Machine-learning estimates, not calculations

Compound, Symmetry, System, Functional, Remark, Result
4H-SiC, P63mc, In_Si-O_i complex, ML-predicted HSE06, shallow levels aren't counted, (0/-1) level measured from the valence band maximum 1.32 eV
monoclinic HfO2, P21/c, Sc_Hf substitutional defect and substitutional N on the O site side by side, ML-predicted HSE06, shallow levels aren't counted, +1/-2 ionization level above the VBM 2.12 eV
α-Al2O3, R-3c, K at an interstitial site and substitutional Sn on the Al site side by side, ML-estimated HSE06, -, binding energy (Fermi level at the conduction band's bottom) 1.14 eV
monoclinic ZrO2, P21/c, Sn on the Zr sublattice and Y substituting for Zr side by side, ML-predicted HSE06, -, energy released by the reaction Sn_Zr(+1) + Y_Zr(0) → Sn_Zr–Y_Zr(+1) 0.33 eV